Machine-learning estimates, not calculations

According to ML-predicted DFT-HSE06, a Mn substitutional on Ga complexed with a H interstitial defect in gallium monoarsenide (GaAs) (remark: shallow levels aren't counted) has a donor level (+/0) above Ev of 0.07 eV.
According to ML-DFT-HSE06, a C substitutional on P complexed with a Ge substitutional on Ga in gallium monophosphide (GaP) has a binding energy of the complex (positive = bound) for Fermi energy at the valence band edge of 0.56 eV.
At the estimated DFT-HSE06 level, a Ti substitutional on Hf complexed with a Li interstitial defect in hafnium(IV) oxide (HfO2) (space group Pca21, no. 29) shows a binding energy of the complex (positive = bound) for Ti_Hf^+ + Li_i^+ → (Ti_Hf-Li_i)^2+ of 0.33 eV.
According to ML-predicted DFT-r2SCAN, Re migration by the vacancy mechanism in C (space group Fd-3m) (diamond-cubic, on C's site, paired with a vacancy of C, charge +2) has a migration barrier of 8.46 eV.
According to surrogate DFT-HSE06, B on Si's site next to Pt on Ge's site in zinc-blende SiGe (space group F-43m) (an ordered alloy) (remark: shallow levels aren't counted) has an acceptor ionization energy (0/−) of 0.43 eV.
According to surrogate DFT-HSE06, a H substitutional on Si complexed with a Ti substitutional on Si in 4H-carborundum (space group P63mc, no. 186) (remark: shallow levels aren't counted) has a triple acceptor level (2−/3−) above Ev of 2.49 eV.
According to ML-predicted DFT-HSE06, a C interstitial defect complexed with an O self-interstitial in low quartz (silicon(IV) oxide) (remark: shallow levels aren't counted) has a transition level (2−/4−) above Ev of 7.2 eV.
According to estimated DFT-HSE06, a Sn substitutional on Mo complexed with a Ta substitutional on Mo in 2H-moly disulfide (remark: shallow levels aren't counted) has a double acceptor level (−/2−) below Ec of 0.83 eV.
At the ML-DFT-HSE06 level, substitutional N complexed with a Li interstitial defect in elemental silicon (Si) shows a binding energy of the complex (positive = bound) for N_Si^0 + Li_i^+ → (N_Si-Li_i)^+ of 0.31 eV.
At the surrogate DFT-HSE06 level, a Ti substitutional on W complexed with a K interstitial defect in 2H-tungsten(IV) selenide (remark: shallow levels aren't counted) shows an acceptor ionization energy (0/−) of 0.31 eV.
According to ML-DFT-HSE06, a F substitutional on N complexed with a W substitutional on Ga in gallium mononitride (GaN) has a binding energy of the complex (positive = bound) for F_N^2+ + W_Ga^3+ → (F_N-W_Ga)^5+ of -2.74 eV.
At the surrogate DFT-HSE06 level, In on Zr's site next to interstitial Mn in monoclinic ZrO2 (space group P21/c) (remark: shallow levels aren't counted) shows a triple donor level (3+/2+) above Ev of 1.52 eV.